A fitted model's guesses for materials that may not exist

At the ML-r²SCAN+rVV10 with HSE06 band edges level, monolayer HfSe2 on Ni(111) (remark: this method failed a lab check) shows a Schottky barrier to the conduction band of 0.2 eV.

At the ML-r²SCAN+rVV10 with HSE06 band edges level, the VTe₂/monolayer HfSe₂ contact (remark: this method failed a lab check) shows a Schottky barrier to the conduction band of 0.3 eV.